Surrogate-model predictions

At the ML-estimated r²SCAN+rVV10 level, GaSe(0001) (P63/mmc) on top of Na2Se(111) shows a work per unit area to separate the interface into two free surfaces of 0.2 J m⁻².
At the ML-estimated r²SCAN+rVV10 level, Cu(001) on HfSiO4(100) (zircon structure) (remark: this method failed a lab check: a work of adhesion's change between two substrates) shows a reversible work per unit area to separate the interface into two free surfaces of 0.9 J m⁻².
At the ML-estimated r²SCAN+rVV10 level, Zr2Si(101) on top of Ru5Si3(010) shows a work per unit area to separate the interface into two free surfaces of 4.3 J m⁻².
According to ML-estimated r²SCAN+rVV10, NdMg2(111) on top of 4H SiC(0001)B (remark: this method failed a lab check: work of separation) has a work per unit area to separate the interface into two free surfaces of 4 J m⁻².